Lu$_{0.5}$Ba$_{0.5}$O$_{0.76}$N$_{0.33}$ deposited on GaN by ML-r2SCAN with hybrid band edges (remark: a learned potential made the glass; this method failed a lab check) => electron barrier from GaN into Lu$_{0.5}$Ba$_{0.5}$O$_{0.76}$N$_{0.33}$ 0.5 eV
amorphous B2Mg2O5 on Ga2AsP by ML-r2SCAN with hybrid band edges (remark: a learned potential made the glass; this method failed a lab check) => electron barrier from Ga$_{2}$AsP into B$_{2}$Mg$_{2}$O$_{5}$ 2.5 eV
amorphous Mg0.6Hf0.4O0.85N0.37 on Si by ML-r2SCAN with hybrid band edges (remark: a learned potential made the glass; this method failed a lab check) => electron barrier from Si into Mg$_{0.6}$Hf$_{0.4}$O$_{0.85}$N$_{0.37}$ 1.2 eV
Nb$_{0.8}$Ba$_{0.2}$O$_{2.2}$ deposited on 4H-SiC by ML-r2SCAN with hybrid band edges (remark: a learned potential made the glass; this method failed a lab check) => electron barrier from 4H-SiC into Nb$_{0.8}$Ba$_{0.2}$O$_{2.2}$ -0.2 eV
amorphous Tm0.6Nb0.4O1.9 on GaN by ML-r2SCAN with hybrid band edges (remark: a learned potential made the glass; this method failed a lab check; 4f levels left out) => electron barrier from GaN into Tm$_{0.6}$Nb$_{0.4}$O$_{1.9}$ 1.1 eV
Ge$_{0.6}$Al$_{0.4}$O$_{1.8}$ deposited on Ge by ML-r2SCAN with hybrid band edges (remark: a learned potential made the glass; this method failed a lab check) => electron barrier from Ge into Ge$_{0.6}$Al$_{0.4}$O$_{1.8}$ 1.8 eV
Hf$_{0.6}$Ta$_{0.4}$O$_{1.34}$N$_{0.57}$ deposited on GaN by ML-r2SCAN with hybrid band edges (remark: a learned potential made the glass; this method failed a lab check) => electron barrier from GaN into Hf$_{0.6}$Ta$_{0.4}$O$_{1.34}$N$_{0.57}$ 0.8 eV
Nb$_{0.7}$Si$_{0.3}$O$_{1.71}$N$_{0.43}$ deposited on Si by ML-r2SCAN with hybrid band edges (remark: a learned potential made the glass; this method failed a lab check) => electron barrier from Si into Nb$_{0.7}$Si$_{0.3}$O$_{1.71}$N$_{0.43}$ 0.2 eV
Lu$_{2}$O$_{3}$ deposited on InGaSb$_{2}$ by ML-r2SCAN with hybrid band edges (remark: a learned potential made the glass; this method failed a lab check) => electron barrier from InGaSb$_{2}$ into Lu$_{2}$O$_{3}$ 2.7 eV
Zr$_{0.6}$Ti$_{0.4}$O$_{1.8}$ deposited on GaN by ML-r2SCAN with hybrid band edges (remark: a learned potential made the glass; this method failed a lab check) => electron barrier from GaN into Zr$_{0.6}$Ti$_{0.4}$O$_{1.8}$ 0.9 eV
Si$_{0.8}$Hf$_{0.2}$O$_{2}$ deposited on monolayer WS$_{2}$ by ML-r2SCAN with hybrid band edges (remark: a learned potential made the glass; this method failed a lab check) => electron barrier from WS$_{2}$ into Si$_{0.8}$Hf$_{0.2}$O$_{2}$ 2.6 eV
Al$_{2}$Hf$_{2}$O$_{7}$ deposited on monolayer MoSe$_{2}$ by ML-r2SCAN with hybrid band edges (remark: a learned potential made the glass; this method failed a lab check) => electron barrier from MoSe$_{2}$ into Al$_{2}$Hf$_{2}$O$_{7}$ 1.9 eV
B$_{0.8}$Mg$_{0.2}$O$_{1.4}$ deposited on InP by ML-r2SCAN with hybrid band edges (remark: a learned potential made the glass; this method failed a lab check) => electron barrier from InP into B$_{0.8}$Mg$_{0.2}$O$_{1.4}$ 4.4 eV
amorphous Dy0.9Y0.1O0.91N0.39 on monolayer WSe2 by ML-r2SCAN with hybrid band edges (remark: a learned potential made the glass; this method failed a lab check; 4f levels left out) => electron barrier from WSe$_{2}$ into Dy$_{0.9}$Y$_{0.1}$O$_{0.91}$N$_{0.39}$ 2.1 eV
amorphous LaSmO3 on 4H-SiC by ML-r2SCAN with hybrid band edges (remark: a learned potential made the glass; this method failed a lab check; 4f levels left out) => electron barrier from 4H-SiC into LaSmO$_{3}$ -0.1 eV
TiO$_{2}$ deposited on Ge by ML-r2SCAN with hybrid band edges (remark: a learned potential made the glass; this method failed a lab check) => electron barrier from Ge into TiO$_{2}$ 1.1 eV